Within ML-r2SCAN, Ag3Zr [#59] is found to have an estimated energy band gap of 0.0 eV.

In0.25Ga0.75As/Si0.875Sn0.125 on Ge(110) was studied in ML-HSE06+SOC (remark: this method failed a lab check), where its valence band discontinuity ΔE_v (positive if higher in In0.25Ga0.75As) equals 0.0 eV.

HfAl3 on Si(111), with segregated Ga was studied in ML-r²SCAN with HSE06 band edges (remark: this method failed a lab check), where its electron injection barrier equals 0.5 eV.

NiSr4Zn [#129] was studied in ML-r2SCAN, where its G-modulus equals 12 GPa.

K3Ac3ZrS8 [R-3m] was studied in ML-r²SCAN+rVV10, where its estimated energy band gap equals 2.6 eV.

Within ML-r2SCAN, FrNp3O10Yb [#64] is found to have an electron band mass of 7 m_0.

Within ML-HSE06, the (100) surface of Sr2Y(CO3)3F [P21/m] (from the bulk band edges) is found to have an ionization energy of 7.4 eV.

Al6ScY [#187] was studied in ML-r2SCAN, where its estimated energy band gap equals 0.0 eV.

amorphous In63Si25Y12 oxide was studied in ML-r²SCAN with HSE06's shift (remark: a learned potential made the glass; this method failed a lab check), where its estimated optical band gap (Tauc) equals 3.1 eV.

fluorite-structured ThO2(111) covered by Pb(111) was studied in ML-r²SCAN+rVV10 with HSE06 band edges, where its electron injection barrier equals 2.5 eV.

GaMn2Ru [#123] was studied in ML-r2SCAN, where its Drude plasma frequency equals 3.7 eV.

Within ML-r²SCAN with HSE06 band edges, NbAl3 on a GaP(110) substrate (remark: this method failed a lab check) is found to have an electron injection barrier of 1.1 eV.

Within ML-r2SCAN, La4Pt3Zn6Zr4 [#11] is found to have a Drude plasma frequency of 2.2 eV.

Within an ML model of a dielectric-dependent hybrid+SOC, the β-(AlxGa1−x)2O3 (x = 0.25)/β-(AlxGa1−x)2O3 (x = 0.625) heterojunction on a (001) β-Ga2O3 substrate (remark: this method failed a lab check) is found to have a conduction band discontinuity ΔE_c (positive if higher in β-Al1.25Ga0.75O3) of 0.7 eV.

Within ML-r²SCAN+rVV10, CoSe6Ti3(01-12) surface [#148] is found to have a WF of 5.1 eV.

lanthanum orthoantimonate (LaSbO4) [#14] was studied in ML-HSE06, where its high-frequency dielectric constant equals 3.8.